{"formula": "Ta2AlC on CdS(10-10)", "xc": "ML-r²SCAN with HSE06 band edges", "remark": "this method failed a lab check", "Schottky barrier Φn [eV]": 0.02}
{"formula": "Ba8Sc3ZrSb4O24", "sg": "Pm-3m", "case": "neutral O vacancy (V_O), under oxygen-rich conditions", "xc": "ML-r²SCAN", "formation enthalpy [eV]": 3.99}
{"formula": "PbMgTeO6", "sg": "P-31c", "xc": "ML-HSE", "estimated energy gap [eV]": 2.30}
{"formula": "cubic PbS(111)/PaO2(111) [Fm-3m] interface", "xc": "ML-r²SCAN+rVV10", "remark": "this method failed a lab check", "ideal work of separation [J m⁻²]": 0.54}
{"formula": "Ra6Cu2O10(O2)", "sg": "Cm", "xc": "ML-r²SCAN", "B0 [GPa]": 58}
{"formula": "Ac2O2Se (101) surface", "sg": "C2221", "case": "from the bulk band edges", "xc": "ML-HSE", "ionization potential [eV]": 4.92}
{"formula": "Si–B–Y–O glass (23.3 at.% Si, 7.4 at.% B, 4.6 at.% Y and 64.7 at.% O)", "xc": "ML-r²SCAN", "remark": "a learned potential made the glass", "static k value": 5.17}
{"formula": "W–In–Sc–Zr–O glass (16 at.% W, 6.9 at.% In, 5.7 at.% Sc, 1.5 at.% Zr and 69.9 at.% O)", "xc": "ML-r²SCAN+rVV10", "remark": "a learned potential made the glass", "per-atom formation energy [eV per atom]": -2.49}
{"formula": "Ca6Hf12TaTi2Zn3", "sg": "I-4m2", "xc": "ML-r²SCAN", "intraband plasma frequency [eV]": 1.96}
{"formula": "FeCo3P2", "sg": "P21/m", "xc": "ML-r²SCAN", "G-modulus [GPa]": 99}
{"formula": "MgMn2Pd5 (001) surface", "sg": "I4/mmm", "xc": "ML-r²SCAN", "electron work function [eV]": 4.22}
{"formula": "Ba6Ti12P3NO2 (011) surface", "sg": "Imma", "xc": "ML-r²SCAN", "DFT-r2SCAN CO adsorption energy [eV]": -2.83}